Estimated by a model fitted to DFT

Crystal & Theory & Remark & Work of separation [J/m²] \\
\hline
cubic Mo3Ga(110) on a tetragonal Sr4P2O(001) substrate & ML-predicted r²SCAN+rVV10 & this method failed a lab check: work of separation & 2.04 \\
cubic LaRh2(100) on a tetragonal K2MgH4(001) substrate & ML-predicted r²SCAN+rVV10 & this method failed a lab check: work of separation & 0.86 \\
trigonal Co2AlSi2(11-20) on a tetragonal diplatinum silicide (112) substrate & ML-predicted r²SCAN+rVV10 & - & 3.07 \\
R-3c InF3(01-12) on C2/c Nb2O5(100) & ML-predicted r²SCAN+rVV10 & - & 1.21 \\
F-43m ZnTe(110) on R-3m RbSmO2(10-14) & ML-predicted r²SCAN+rVV10 & - & 0.46 \\
Fm-3m NbN(100) on Pnma GdScO3(001) & ML-predicted r²SCAN+rVV10 & this method failed a lab check: work of separation & 2.23 \\
hexagonal molybdenum mononitride (11-20) on a tetragonal pentaniobium trisilicide (101) substrate & ML-predicted r²SCAN+rVV10 & - & 4.41 \\
CuPd(110) on top of yttrium monosilicide (010) & ML-predicted r²SCAN+rVV10 & this method has passed no lab check, and failed one on pairs that react & 3.16 \\
cubic YPt2(110) on a hexagonal Nb2AlC(0001) substrate & ML-predicted r²SCAN+rVV10 & - & 4.43 \\
P-6m2 MoP(0001) on F-43m CdS(111)A & ML-predicted r²SCAN+rVV10 & this method failed a lab check: work of separation & 2.45 \\
cubic aluminum arsenide (111)A on a rhombohedral KNdS2(0001) substrate & ML-predicted r²SCAN+rVV10 & - & 0.44 \\
R-3m RbPrSe2(10-11) on I-42d MgGeAs2(110) & ML-predicted r²SCAN+rVV10 & - & 0.42 \\
hexagonal dihafnium sulfide (10-10) on a rhombohedral RbTmO2(0001) substrate & ML-predicted r²SCAN+rVV10 & this method failed a lab check: work of separation & 0.35 \\
cubic gadolinium antimonide (100) on an orthorhombic Si2CN4(100) substrate & ML-predicted r²SCAN+rVV10 & this method failed a lab check: work of separation & 1.39 \\
orthorhombic Cu3Al(021) on a hexagonal yttrium fluorosulfide (0001) substrate & ML-predicted r²SCAN+rVV10 & this method failed a lab check: work of separation & 0.67 \\
C2/m Nb2Se(100) on I41md NbAs(001) & ML-predicted r²SCAN+rVV10 & - & 2.97 \\
Fm-3m Pt(110) on I4/mcm Ni2B(101) & ML-predicted r²SCAN+rVV10 & - & 4.68 \\
cubic silver(100) on a cubic LuRh2(110) substrate & ML-predicted r²SCAN+rVV10 & - & 2.62 \\
tetragonal dimolybdenum boride (001) on an orthorhombic chromium tetraboride (101) substrate & ML-predicted r²SCAN+rVV10 & - & 5.39 \\
orthorhombic Ca3AsN(100) on an orthorhombic ZrGeTe4(010) substrate & ML-predicted r²SCAN+rVV10 & - & 0.7 \\
iron(110) on top of vanadium carbide (110) & ML-predicted r²SCAN+rVV10 & this method has passed no lab check, and failed one on pairs that react & 5.06 \\
rhombohedral PtCoO2(0001) on a tetragonal NbGa3(001) substrate & ML-predicted r²SCAN+rVV10 & - & 5.31 \\
cubic yttrium dihydride (111) on a cubic Pd3Sn(111) substrate & ML-predicted r²SCAN+rVV10 & - & 2.19 \\
hexagonal zinc sulfide (10-10) [4H polytype] on a trigonal tin disulfide (0001) substrate & ML-predicted r²SCAN+rVV10 & - & 0.28 \\